## VNbO4 [P63mc]
ML-r²SCAN+U results
minimum lattice thermal conductivity: 1.55 W/(m K)

## DyCu4Be [P-6m2]
ML-r2SCAN results
remark: probably metallic, and in good metals electrons carry most of the heat
minimum lattice thermal conductivity: 0.93 W/(m K)

## Ba3 Ga12 Mg1 Zn2 [Ama2]
ML-r2SCAN results
remark: probably metallic, and in good metals electrons carry most of the heat
minimum lattice thermal conductivity: 0.607 W/(m K)

## Sn4 Y3 [Cm]
ML-r2SCAN results
remark: probably metallic, and in good metals electrons carry most of the heat
minimum lattice thermal conductivity: 0.529 W/(m K)

## ordered KSbSe₀.₅S₁.₅ [P1]
ML-r²SCAN+rVV10 results
minimum lattice thermal conductivity: 0.354 W/(m K)

## Fe2 Ga3 Sc3 [Cmcm]
ML-r2SCAN results
remark: probably metallic, and in good metals electrons carry most of the heat
minimum lattice thermal conductivity: 0.92 W/(m K)

## Au4 Ba1 Zn2 [I4/mmm]
ML-r2SCAN results
remark: probably metallic, and in good metals electrons carry most of the heat
minimum lattice thermal conductivity: 0.417 W/(m K)

## Ce1 O8 Pb1 V2 [I-4m2]
ML-r2SCAN results
minimum lattice thermal conductivity: 0.98 W/(m K)

## As3 Eu1 Fe5 [Cmcm]
ML-r2SCAN results
remark: probably metallic, and in good metals electrons carry most of the heat
minimum lattice thermal conductivity: 0.87 W/(m K)

## LaZnIrO [P4/nmm]
ML-r2SCAN results
remark: probably metallic, and in good metals electrons carry most of the heat
minimum lattice thermal conductivity: 0.651 W/(m K)

## Cl3 Cr2 O18 P3 [P2₁/m]
ML-r2SCAN results
remark: probably metallic, and in good metals electrons carry most of the heat
minimum lattice thermal conductivity: 1.16 W/(m K)

## Au3 Pd4 Si20 [Pm-3n]
ML-r2SCAN results
remark: probably metallic, and in good metals electrons carry most of the heat
minimum lattice thermal conductivity: 0.95 W/(m K)